Rough figures, taken from calculations and perturbed at random

Formula	Space group	System	Functional	Remark	Result
c-diindium trioxide	-	defect pair of a C dopant on an O site and a C dopant on an O site	approximate HSE06	C_O–C_O(+6) may not be converged; the host may rearrange around C_O(+4); a level of C_O–C_O may be missing	binding energy of the complex (C_{O}[2+] + C_{O}[4+] ⇌ (C_{O}-C_{O})[6+], positive means attraction) -0.55 eV
C	Fd-3m	Be on C's site next to Sn on C's site	approximate HSE06	-	donor level (1+/0) above Ev 0.29 eV
alpha-Al2O3	R-3c	C on O's site next to Ti on Al's site	approximate HSE06	-	binding energy of the complex (C_{O}[0] + Ti_{Al}[1+] ⇌ (C_{O}-Ti_{Al})[1+], positive means attraction) 0.33 eV
monoclinic HfO2	P21/c	Zr on Hf's site next to interstitial O	approximate HSE06	-	binding energy of the complex (neutral pair from neutral constituents, positive means attraction) 0.23 eV
tetragonal SrTiO3	I4/mcm	Al on Ti's site next to interstitial H	approximate HSE06	sensitive to the host's soft mode; the perfect host can distort, which the reference lacks	donor level (1+/0) above Ev 0.47 eV
Ge	Fd-3m	Sn migration by the interstitial mechanism, diamond-cubic, charge 0	approximate r²SCAN	The lowest form's or the saddle's largest moves, in the smaller cell and then in HSE06, add up to over 0.8 Å, so HSE06's value is less sure	Em (3D) 1.19 eV
ordered Hf₀.₅Zr₀.₅O₂	Pc	defect pair of a Mg dopant on a Hf site and an Y dopant on a Zr site, ordered alloy structure	approximate HSE06	-	transition level (1−/3−) below Ec 4.44 eV
GaN (gallium mononitride)	P6₃mc	migration of the Be_{Ga}–V_{Ga} pair, wurtzite, -4 charge state	approximate HSE06	The guest and the vacancy have formal charges of one sign, so they may repel, and be kept together only by the definition	ΔEm for migration in the (0 0 1) plane 2.2 eV
monoclinic ZrO2	P21/c	Ca on Zr's site next to interstitial F	approximate HSE06	Ca_Zr–F_i(-1) can rearrange into a lower defect; the host may rearrange around Ca_Zr–F_i(-1); Ca_Zr–F_i can rearrange into a lower defect	transition level (1−/3−) above Ev 1.78 eV
diamond cubic elemental silicon	-	defect pair of a S substitutional and a Se substitutional	approximate HSE06	-	donor level (1+/0) above Ev 1.35 eV
SnO (tin(II) oxide)	P4/nmm	migration of the S_{O}–V_{O} pair, tetragonal, +2 charge state	approximate HSE06	-	ΔEm for migration in the (0 0 1) plane 0.6 eV
InGaZnO₄ (indium gallium zinc oxide)	P2/m	defect pair of an Al dopant on a Ga site and a F dopant on an O site, ordered alloy structure	approximate HSE06	-	binding energy of the complex (EF at midgap, positive means attraction) -0.11 eV
MgO (magnesium monoxide)	Fm-3m	defect pair of a Sc dopant on a Mg site and an O vacancy	approximate HSE06	-	double donor level (2+/1+) above Ev 3.38 eV
cubic Sc2O3	Ia-3	F on O's site next to Mg on Sc's site	approximate HSE06	-	binding energy of the complex (neutral pair from neutral constituents, positive means attraction) 4.98 eV
Rh (elemental rhodium)	Fm-3m	migration of the Au_{Rh}–V_{Rh} pair, fcc	approximate r²SCAN	-	Em (3D) 1.68 eV
tungstenite (tungsten(IV) sulfide)	P6₃/mmc	defect pair of a Mo dopant on a W site and a W vacancy	approximate HSE06	-	binding energy of the complex (Mo_{W}[0] + V_{W}[2−] ⇌ (Mo_{W}-V_{W})[2−], positive means attraction) -0.19 eV
w-aluminium nitride	-	defect pair of a Ge dopant on an Al site and a Mg dopant on an Al site	approximate HSE06	-	transition level (0/2−) above Ev 4.98 eV
anatase titanium(IV) oxide	-	defect pair of a N dopant on an O site and an Y dopant on a Ti site	approximate HSE06	N_O–Y_Ti(+4) has rearranged away from the named sites; N_O–Y_Ti(+4) may not be converged; the host may rearrange around N_O–Y_Ti(+4)	binding energy of the complex (N_{O}[5+] + Y_{Ti}[1−] ⇌ (N_{O}-Y_{Ti})[4+], positive means attraction) 0.38 eV
sinoite (disilicon dinitride oxide)	-	defect pair of a F dopant on an O site and a N vacancy	approximate HSE06	F_O–v_N(0) can rearrange into a lower defect; F_O–v_N can rearrange into a lower defect; v_N can rearrange into a lower defect	binding energy of the complex (F_{O}[1+] + V_{N}[1−] ⇌ (F_{O}-V_{N})[0], positive means attraction) 2 eV
tetragonal rutile tin(IV) oxide	-	defect pair of a Nb dopant on a Sn site and a Sb dopant on a Sn site	approximate HSE06	-	binding energy of the complex (Nb_{Sn}[1+] + Sb_{Sn}[1+] ⇌ (Nb_{Sn}-Sb_{Sn})[2+], positive means attraction) -0.23 eV
BN (boron nitride)	F-43m	interstitial O (Oᵢ) diffusion, zinc-blende, neutral	approximate HSE06	-	Em (3D) 2.49 eV
GeO₂ (germanium(IV) oxide)	P4₂/mnm	interstitial Sn (Snᵢ) diffusion, rutile, +2 charge state	approximate HSE06	r2SCAN's barrier changed by -0.31 eV from the smaller supercell to the larger, so it may not be converged in the cell's size; In r2SCAN, at the highest saddle, a mostly filled level lies 0.25 eV above the host's conduction edge, so with that method's gap the defect may not hold this charge there	ΔEm for migration in the (0 0 1) plane 3.16 eV
4H-carborundum	-	defect pair of an Al dopant on a Si site and a F dopant on a C site	approximate HSE06	-	binding energy of the complex (Al_{Si}[1−] + F_{C}[3+] ⇌ (Al_{Si}-F_{C})[2+], positive means attraction) 2.46 eV
rhombohedral perovskite lanthanum aluminium oxide	-	defect pair of a Hf dopant on an Al site and an O vacancy	approximate HSE06	-	double donor level (2+/1+) above Ev 3.36 eV